Estimates for ideal, clean interfaces

Crystal	Functional	Remark	Result
I4/mmm TiH2(101) on Pnma TiB(001)	surrogate r2SCAN+rVV10	-	work of separation per unit area 3.26 J m⁻²
Ta3B2(100)/VTc(110) interface	surrogate r2SCAN+rVV10	-	work of separation per unit area 5.27 J m⁻²
Zr(0001) on YF3(001) (β-YF3 structure)	surrogate r2SCAN+rVV10	this method failed a lab check: a work of adhesion's change between two substrates	interface separation energy 1.37 J m⁻²
I4/mcm Ta2Si(101) on P63/mcm Zr5Al3C(10-11)	surrogate r2SCAN+rVV10	-	work of separation per unit area 4.05 J m⁻²
hexagonal GaN(10-10)/rhombohedral Al2O3(11-23) interface	surrogate r2SCAN+rVV10	-	work of separation per unit area 1.88 J m⁻²
Ta2Si(112)/ScPt3(111) interface	surrogate r2SCAN+rVV10	-	work of separation per unit area 4.37 J m⁻²
HfGe2(021)/cubic CdS(110) interface	surrogate r2SCAN+rVV10	this method failed a lab check: work of separation	work of separation per unit area 0.65 J m⁻²
Cu(110)/NdHg(111) interface	surrogate r2SCAN+rVV10	-	work of separation per unit area 2.42 J m⁻²
Ta2GaC(0001)/Zn2V2O7(110) interface	surrogate r2SCAN+rVV10	this method failed a lab check: work of separation	work of separation per unit area 3.03 J m⁻²
NaN3(11-20)/PbS(100) interface	surrogate r2SCAN+rVV10	-	work of separation per unit area 0.29 J m⁻²
FeB(110)/Ti8C5(01-12) interface	surrogate r2SCAN+rVV10	-	work of separation per unit area 3.48 J m⁻²
Ru(10-11)/TiS3(001) interface	surrogate r2SCAN+rVV10	this method failed a lab check: work of separation	work of separation per unit area 2.52 J m⁻²